Hf$_{7}$Ta(P$_{2}$O$_{7}$)$_{8}$ (space group P1) by ML-r²SCAN+U => ε$_{∞}$ 2.77
La$_{2}$InAlO$_{6}$ (space group P2$_{1}$/c) by ML-r²SCAN => ε$_{∞}$ 4.39
Sr$_{3}$ThSe$_{7}$ (space group I$\bar{4}$3m) by ML-HSE06 => ε$_{∞}$ 6.49
Ba$_{5}$Mn$_{3}$O$_{12}$F (space group P6$_{3}$/m) by ML-r²SCAN+U and HSE06 => ε$_{∞}$ 3.33
TcO(SeO4) (space group C2/c) by ML-HSE06 => ε$_{∞}$ 6.85
ZrSnTe$_{4}$ (space group Cmc2$_{1}$) by ML-r²SCAN and r²SCAN+rVV10 => ε$_{∞}$ 13.1
SrFe$_{3}$O$_{5}$ (space group Cmcm) by ML-HSE06 => ε$_{∞}$ 5.44
C$_{13}$H$_{16}$S$_{5}$ (space group P2$_{1}$) by ML-HSE06 => ε$_{∞}$ 3.13
Ge3Sb2Se2O15 (space group P-1) by ML-r²SCAN => ε$_{∞}$ 3.54
MoHoO₄Cl (space group C2/m, monoclinic) by ML-HSE06, on the structure from r²SCAN => optical dielectric constant ε$_{∞}$ calculated with HSE06 3.33
HgIn$_{2}$Te$_{4}$ (space group I$\bar{4}$) by ML-r²SCAN => ε$_{∞}$ 9.6
Ba$_{2}$Fe$_{2}$OS$_{2}$Cl$_{2}$ (space group I4/mmm) by ML-HSE06 => ε$_{∞}$ 4.66
AgGaGeSe$_{4}$ (space group I$\bar{4}$) by ML-HSE06 => ε$_{∞}$ 6.95
Y$_{2}$W$_{2}$O$_{9}$ (space group P6$_{3}$/mmc) by ML-HSE06 => ε$_{∞}$ 3.76
Cs$_{2}$LiBiF$_{6}$ (space group P$\bar{1}$) by ML-r²SCAN => ε$_{∞}$ 2.43
Sr$_{2}$P$_{7}$Cl (space group P2$_{1}$3) by ML-r²SCAN => r2SCAN high-frequency relative permittivity 5.93
C14H11EuN2O11 (space group P-1) by ML-r²SCAN => ε$_{∞}$ 3.15
AcInO$_{3}$ (space group Pnma) by ML-r²SCAN => r2SCAN high-frequency relative permittivity 4.40
K$_{3}$Y$_{3}$AgMg$_{4}$GaSe$_{3}$S$_{9}$ (space group P1) by ML-r²SCAN => r2SCAN high-frequency relative permittivity 4.67
LiCl (space group Fm-3m) by ML-r²SCAN => ε$_{∞}$ 2.82
Rb3MoF6 (space group P21/c) by ML-HSE06 => ε$_{∞}$ 2.07
Al$_{3}$Tl$_{5}$Bi$_{2}$Se$_{10}$ (space group I4/mcm) by ML-r²SCAN and r²SCAN+rVV10 => ε$_{∞}$ 9.7
ZnHgSn$_{2}$P$_{4}$ (space group I$\bar{4}$) by ML-r²SCAN and r²SCAN+rVV10 => ε$_{∞}$ 12.4
LaVO$_{4}$ (space group R$\bar{3}$) by ML-HSEsol => ε$_{∞}$ 3.98
RbBa$_{2}$SiO$_{4}$F (space group I4/mcm) by ML-r²SCAN => ε$_{∞}$ 3.04
K$_{2}$Li$_{3}$HgB$_{3}$H$_{16}$ (space group P$\bar{1}$) by ML-r²SCAN => ε$_{∞}$ 2.54
HfGeO$_{4}$ (space group P2/c) by ML-r²SCAN => ε$_{∞}$ 4.33
Sr$_{3}$Y$_{6}$ZnH$_{8}$N$_{6}$ (space group P6$_{3}$mc) by ML-r²SCAN => r2SCAN high-frequency relative permittivity 5.91
SrSe (space group Fm$\bar{3}$m) by ML-HSE06, on the structure from r²SCAN => optical dielectric constant ε$_{∞}$ calculated with HSE06 4.61
Ba$_{9}$CaMg$_{2}$F$_{24}$ (space group Cmc2$_{1}$) by ML-HSE06 => ε$_{∞}$ 2.20
CaSc$_{2}$O$_{4}$ (space group Cmcm) by ML-HSE06 => ε$_{∞}$ 3.90
Cu$_{3}$VSe$_{4}$ (space group Pmn2$_{1}$) by ML-r²SCAN and r²SCAN+rVV10 => ε$_{∞}$ 14.1